Predictions of a model fitted to DFT for materials that may not exist.

1. W₈Cu₇AcO₃₂ [C2, No. 5]: ML-HSE06 estimated band gap 1.32 eV
2. FeV₂S₃O₁₂ [Pc, No. 7]: ML-HSE06 estimated band gap 2.14 eV
3. La2Bi4S8Te [P4/mmm]: ML-HSE06 with spin-orbit coupling estimated band gap 0.29 eV
4. NbScRb₂S₄ [P1, No. 1]: ML-HSE06 estimated band gap 0.96 eV
5. Al₂Sr₃Ba₃P₄N₂ [P1̄, No. 2]: ML-HSE06 estimated band gap 1.73 eV
6. AlBN₂ [I4̄2d, No. 122]: ML-HSE06 estimated band gap 4.47 eV
7. Ba4GeO [C2/c]: ML-HSE06 estimated band gap 0.00 eV
8. WPt₃Hf₉O₂₇ [Pbcn, No. 60]: ML-HSE06 estimated band gap 3.31 eV
9. rhodium tetrafluoride [Fdd2, No. 43]: ML-HSE06 estimated band gap 1.85 eV
10. Sn₂MnBaSe₄ [Cmcm, No. 63]: ML-HSE06 estimated band gap 0.91 eV
11. C3H6BrLiN2 [P21/c]: ML-HSE06 estimated band gap 5.97 eV
12. SrGeAs₂ [C2/c, No. 15]: ML-HSE06 estimated band gap 1.14 eV
13. K₅H₃Br₂ [C2/m, No. 12]: ML-HSE06 estimated band gap 4.62 eV
14. AuLa₂Cs₃Se₄ [P2₁, No. 4]: ML-HSE06 estimated band gap 1.83 eV
15. Ga₈Y₃La₃N₁₄ [I4̄3m, No. 217]: ML-DD-RSH-CAM with spin-orbit coupling estimated band gap 2.94 eV
16. AlF3 [Pm-3m]: ML-GW (G0W0@r2SCAN) estimated band gap 11.26 eV
17. Cr₂MgIn [I4̄2d, No. 122]: ML-HSE06 estimated band gap 0.00 eV
18. Lu6Hf2Bi5Re3B32 [Pm]: ML-HSE06 estimated band gap 0.00 eV
19. thallium(I) iodate [R3m, No. 160]: ML-HSE06 estimated band gap 3.73 eV
20. CrCoCuF₆ [P3̄1c, No. 163]: ML-HSE06 estimated band gap 2.26 eV
21. CuAgBaF₆ [P312, No. 149]: ML-evGW0 estimated band gap 2.81 eV
22. AlVIn4O10 [P3121]: ML-HSE06 estimated band gap 3.35 eV
23. Ca₃NaKO₄ [Cm, No. 8]: ML-HSE06 estimated band gap 4.25 eV
24. Fe₄PbCaO₈ [Imm2, No. 44]: ML-HSE06 estimated band gap 3.71 eV